Output of a DFT surrogate.

In2Mo3O12 (Pbcn) by ML-r²SCAN+U+rVV10 => estimated VBM–CBM gap 4.47 eV